To the reader: each result here is what a machine-learned model estimates the named functional would give, not a calculation or measurement. Some random noise has been added.

Based on surrogate HSE06, the interstitial binding energy (relative to the existing neutral cluster and a distant neutral interstitial, positive if bound) for the defect in Ge (Fd-3m) made by adding the Al_i defect to a complex of one vacancy and two Se on adjoining lattice sites is estimated at 3.7 eV.
The surrogate r2SCAN functional places the segregation energy per dopant atom for the B_Si substitutional defect at the interface that Si(110) forms with Zn (hcp) (remark: an idealized interface) at about -0.4 eV.
We report the surrogate HSE06 pair binding energy (neutral charge states, negative if unbound) for interstitial Ag directly beside Sb at a site normally held by O in rutile GeO2 as 1.5 eV.
Note on the H_O substitutional defect with the P-on-O substitution as its nearest neighbour in In2O3: association energy (energy released on pairing, with all species neutral) with surrogate HSE06 is about 0.0 eV.
The surrogate r2SCAN+rVV10 prediction for the work of separation (relaxed separated slabs minus the joined interface, per unit area, with the impurity on its preferred side) of the interface between Ag(001) and tungsten carbide-type TaN(10-10) containing 3.2e14 C atoms per square centimetre (remark: this method has passed no lab check, and failed one on pairs that react) is 1.92 J/m2.
For a system consisting of germanium containing Si occupying one Ge site and a substitutional Ga atom as nearest neighbours, the surrogate HSE06 pairing energy (isolated neutral defects minus neutral pair, positive if bound) is about 0.26 eV.
We consider one Mg atom in place of a host Cu atom with Br substituting for O as its nearest neighbour in Cu2O (remark: all defects neutral), for which the surrogate HSE06 defect-defect binding energy is about 0.9 eV.
Estimated best-site segregation energy (interface minus semiconductor interior) for B on a host lattice site at the plane of contact between ZrGe and Ge(001) (remark: an idealized interface) (surrogate r2SCAN): -0.47 eV.
In the case of Ga on a host lattice site at the boundary between Si(111) and a film of Sc5Si3 (Mn5Si3 type) (remark: an idealized interface), the energy of segregation (dopant at the optimal interface site minus dopant in the semiconductor) from surrogate r2SCAN is -0.8 eV.
Modelling the W(110)-on-rutile-type IrO2(100) interface carrying an amount of H equivalent to 0.33 ML (remark: this method has passed no lab check, and failed one on pairs that react) with surrogate r2SCAN+rVV10, one finds that the impurity-modified work of separation is about 4.1 J/m2.
The surrogate HSE06 functional places the binding energy (neutral pair relative to its separate neutral parts, positive if bound) for one Re atom in place of a host Ge atom as a nearest neighbour of the Nb_Ge substitutional defect in Ge at about 2.0 eV.
